Surrogate-model predictions

compound  theory  interfacial work of separation [J/m²]
Pm-3m LaZn(110)/Fm-3m NbC(100) interface  ML-predicted r2SCAN+rVV10  2.2
Pm-3m YPt3(100)/I4/mmm TaNi2(112) interface  ML-predicted r2SCAN+rVV10  5.6